Approximate values from a learned model for known or invented materials (not simulated directly):

ML-r2SCAN predicts that the nickel tin antimonide Ni8Sn2Sb (Immm) (remark: probably metallic, and in good metals electrons carry most of the heat) has a minimum lattice thermal conductivity of 1.01 W/(m K). ML-r2SCAN gives Pd8GeTe2 (R3c) (remark: probably metallic, and in good metals electrons carry most of the heat) a minimum lattice thermal conductivity of 0.589 W/(m K). ML-r2SCAN predicts that MgV4CuPb12O29 (C2/c) has a minimum lattice thermal conductivity of 0.693 W/(m K). ML-r2SCAN predicts that Sr2Ni6Ge (C2/m) (remark: probably metallic, and in good metals electrons carry most of the heat) has a minimum lattice thermal conductivity of 0.84 W/(m K). ML-r2SCAN gives Sr7La6Mg15Pt2Rh2 (P6/mmm) (remark: probably metallic, and in good metals electrons carry most of the heat) a minimum lattice thermal conductivity of 0.439 W/(m K). ML-r2SCAN gives KLa2Cr3AsS10 (Fdd2) a minimum lattice thermal conductivity of 0.633 W/(m K). ML-r2SCAN gives CaIn2IrAu3 (P1) (remark: probably metallic, and in good metals electrons carry most of the heat) a minimum lattice thermal conductivity of 0.456 W/(m K). ML-r²SCAN+rVV10 predicts that C12H10Cl2BNaO5 (P-1) has a minimum lattice thermal conductivity of 0.88 W/(m K). ML-r2SCAN predicts that Sb4Mo3PdRh (P6/mmm) (remark: probably metallic, and in good metals electrons carry most of the heat) has a minimum lattice thermal conductivity of 0.771 W/(m K). ML-r²SCAN+rVV10 gives La12Ag3Te9Pd3Pt (Pmmm) (remark: probably metallic, and in good metals electrons carry most of the heat) a minimum lattice thermal conductivity of 0.423 W/(m K). ML-r2SCAN predicts that Hf4Bi2AsP (P-3m1) (remark: probably metallic, and in good metals electrons carry most of the heat) has a minimum lattice thermal conductivity of 0.629 W/(m K). ML-r2SCAN predicts that intermetallic Ti5WCo4 (P4/mmm) (remark: probably metallic, and in good metals electrons carry most of the heat) has a minimum lattice thermal conductivity of 1.17 W/(m K). ML-r2SCAN predicts that Y5Zn3NiIr2Pt2 (P-4m2) (remark: probably metallic, and in good metals electrons carry most of the heat) has a minimum lattice thermal conductivity of 0.611 W/(m K). ML-r2SCAN predicts that Sc4TiNbB4 (P-6m2) (remark: probably metallic, and in good metals electrons carry most of the heat) has a minimum lattice thermal conductivity of 1.54 W/(m K). ML-r2SCAN gives Sc3CN2 (Immm) (remark: probably metallic, and in good metals electrons carry most of the heat) a minimum lattice thermal conductivity of 2.22 W/(m K). ML-r2SCAN gives intermetallic SmTi4Zn5 (P4/mmm) (remark: probably metallic, and in good metals electrons carry most of the heat) a minimum lattice thermal conductivity of 0.89 W/(m K).